a film of Ag(001) on Sr-terminated cubic perovskite-type SrMoO₃(001) was studied in ML-r2SCAN+rVV10 (remark: this method failed a lab check), where its work of separation equals 1.03 J/m².
HfTeSe4 (P2/m) was studied in ML-r2SCAN+rVV10, where its formation energy equals -0.77 eV per atom.
Within ML-r2SCAN+rVV10, Pt(110)/single-layer SnO is found to have a unrelaxed work of separation of 2.98 J/m².
Within ML-r2SCAN+rVV10, monoclinic CuMgBeAlS₄ (Pc) is found to have a formation energy of -1.18 eV per atom.
The (111) face of orthorhombic CuP₂O₆ (cupric metaphosphate) (Pbcn) was studied in ML-r2SCAN+U+rVV10, where its ionization potential equals 8.07 eV.
Within ML-r2SCAN+rVV10 with HSE06 band edges, hexagonal InGaO₃(112̄0) grown on cubic Si(100), fit 3 is found to have a valence offset (film less substrate) of -3.03 eV.
monoclinic Zn₂Ag₂HfTe₅ (C2/m) was studied in ML-HSE06 with spin-orbit coupling where it matters, averaged at 300 K, over all directions, where its mean hole mass in HSE06 equals 0.299 mₑ.
Within ML-r2SCAN+U, cubic IrIn₃O₆ (Ia3̄) is found to have a shear modulus of 63 GPa.
Within ML-r2SCAN+rVV10, monoclinic GdTa₂Sb₃O₁₁ (C2/c) is found to have an estimated band gap of 3.20 eV.
tetragonal CdZnTe₂(001) [zincblende (100)] grown on cubic BaSnO₃(110) was studied in ML-r2SCAN+rVV10 with HSE06 band edges, where its valence offset (film less substrate) equals 2.76 eV.
Within ML-r2SCAN with HSE06 band edges, the point defect Sc(Ga) in cubic GaP (gallium monophosphide) (F4̄3m) (remark: further charges may be stable) is found to have a transition level above valence band (0/-1) of 2.26 eV.
cubic Ti₆Cr₂C(100) (Fm3̄m) was studied in ML-r²SCAN, where its work function equals 3.65 eV.